Surrogate-model predictions

At the ML-r2SCAN+rVV10 level, Fm-3m Co (100) with a Pm-3m YPd<sub>3</sub> (100) overlayer shows a work of separation of 3.4 J/m².

At the ML-r2SCAN+rVV10 level, Fm-3m TaC(100) on P63/mmc Nb2GaC(0001) shows a work of separation of 3.96 J/m².

At the ML-r2SCAN+rVV10 level, Hf (0001) in contact with rutile-structured IrO<sub>2</sub> (101) (remark: this method has passed no lab check, and failed one on pairs that react) shows a work of separation of 6.34 J/m².

According to ML-r2SCAN+rVV10, Fm-3m Rb<sub>2</sub>O (111) with a Pnma PtGe (001) overlayer (remark: this method failed a lab check: work of separation) has a work of separation of 0.53 J/m².

According to ML-r2SCAN+rVV10, R-3m PdCoO2(01-15) on P42/mnm MgF2(110) (remark: this method failed a lab check: work of separation) has a work of separation of 0.66 J/m².

According to ML-r2SCAN+rVV10, Cd (0001) in contact with rock salt-structured VN (110) (remark: this method has passed no lab check, and failed one on pairs that react) has a work of separation of 1.54 J/m².

According to ML-r2SCAN+rVV10, Cmce Ga (100) with a Cmcm YGe<sub>3</sub> (021) overlayer has a work of separation of 1.32 J/m².

According to ML-r2SCAN+rVV10, R-3 ZnPdF<sub>6</sub> (0001) with a P-3m1 PtSe<sub>2</sub> (0001) overlayer (remark: this method failed a lab check: work of separation) has a work of separation of 0.48 J/m².

At the ML-r2SCAN+rVV10 level, P-4m2 HgCdTe<sub>2</sub> (001) [zincblende (100)] with a Fm-3m ThSe (100) overlayer (remark: this method failed a lab check: work of separation) shows a work of separation of 0.99 J/m².

At the ML-r2SCAN+rVV10 level, Im-3m Fe (100) with a P4/mmm CoPt (100) overlayer shows a work of separation of 3.7 J/m².

According to ML-r2SCAN+rVV10, Fm-3m Al(111) on F-43m ZnTe(111)B (remark: this method failed a lab check: work of separation) has a work of separation of 0.61 J/m².

According to ML-r2SCAN+rVV10, Immm Na<sub>2</sub>PtO<sub>2</sub> (011) with an I4/mmm NbPd<sub>3</sub> (112) overlayer (remark: this method failed a lab check: work of separation) has a work of separation of 0.96 J/m².

According to ML-r2SCAN+rVV10, I4/mmm K<sub>2</sub>MgH<sub>4</sub> (001) with an I4/mcm Hf<sub>2</sub>Si (001) overlayer (remark: this method failed a lab check: work of separation) has a work of separation of 0.61 J/m².

At the ML-r2SCAN+rVV10 level, P-3m1 CaMg2As2(10-11) on R-3 CaSnO3(01-12) shows a work of separation of 1.15 J/m².

At the ML-r2SCAN+rVV10 level, Cmcm Zr<sub>3</sub>AlN (010) with a P6/mmm YB<sub>2</sub> (10-11) overlayer shows a work of separation of 2.95 J/m².

According to ML-r2SCAN+rVV10, P63/mmc Pt2B(0001) on I-42d CuInSe2(103) (remark: this method failed a lab check: work of separation) has a work of separation of 1.98 J/m².

At the ML-r2SCAN+rVV10 level, Pbcn W2C(101) on Fm-3m SrF2(111) (remark: this method failed a lab check: work of separation) shows a work of separation of 0.95 J/m².

At the ML-r2SCAN+rVV10 level, Pmmn Cu<sub>3</sub>Ge (100) with an Im-3m Ta (111) overlayer shows a work of separation of 3.74 J/m².

According to ML-r2SCAN+rVV10, P6<sub>3</sub>/mmc Sc<sub>2</sub>O<sub>2</sub>S (0001) with a P6<sub>3</sub>mc PbI<sub>2</sub> (0001) overlayer has a work of separation of 0.22 J/m².

At the ML-r2SCAN+rVV10 level, Cmc2<sub>1</sub> BaZnF<sub>4</sub> (110) with a Fm-3m Al (111) overlayer (remark: this method failed a lab check: work of separation) shows a work of separation of 0.78 J/m².

According to ML-r2SCAN+rVV10, P4<sub>2</sub>/nmc Zn<sub>3</sub>P<sub>2</sub> (001) with a F-43m InP (100) overlayer has a work of separation of 1.17 J/m².

According to ML-r2SCAN+rVV10, P4/nmm WO<sub>3</sub> (001) with a P4/mmm CuAu (101) overlayer (remark: this method failed a lab check: work of separation) has a work of separation of 0.61 J/m².

According to ML-r2SCAN+rVV10, Ca(111) on K-ended KMgF3(001) (cubic perovskite structure) (remark: this method failed a lab check: a work of adhesion's change between two substrates) has a work of separation of 0.25 J/m².

At the ML-r2SCAN+rVV10 level, Pm-3m YPt<sub>3</sub> (110) with a P-62m Pt<sub>2</sub>Ge (10-11) overlayer shows a work of separation of 3.47 J/m².

According to ML-r2SCAN+rVV10, P-6m2 WC(10-11) on P63/mmc Ti(0001) has a work of separation of 5.5 J/m².

According to ML-r2SCAN+rVV10, Pm-3m MgPd (111) with a Fd-3m Fe<sub>3</sub>O<sub>4</sub> (111) overlayer has a work of separation of 2.12 J/m².

According to ML-r2SCAN+rVV10, Pm-3n Nb<sub>3</sub>Pt (111) with a Fd-3m ZrW<sub>2</sub> (100) overlayer has a work of separation of 5.18 J/m².

At the ML-r2SCAN+rVV10 level, P6<sub>3</sub>/mmc Ti<sub>2</sub>AlN (10-10) with a Cmcm YGe (010) overlayer shows a work of separation of 1.58 J/m².

At the ML-r2SCAN+rVV10 level, Fm-3m ErAs (100) with an I4/mcm Ir<sub>3</sub>Si (001) overlayer shows a work of separation of 2.97 J/m².

According to ML-r2SCAN+rVV10, P-6m2 ZrTe (11-20) with a Fm-3m Pd (110) overlayer has a work of separation of 3.43 J/m².

At the ML-r2SCAN+rVV10 level, Pnma SrY<sub>2</sub>O<sub>4</sub> (001) with a Pm-3m TiRu (100) overlayer (remark: this method failed a lab check: work of separation) shows a work of separation of 1.86 J/m².

According to ML-r2SCAN+rVV10, P-6m2 WC (10-11) with a P6<sub>3</sub>/mmc Zr (10-10) overlayer has a work of separation of 4.64 J/m².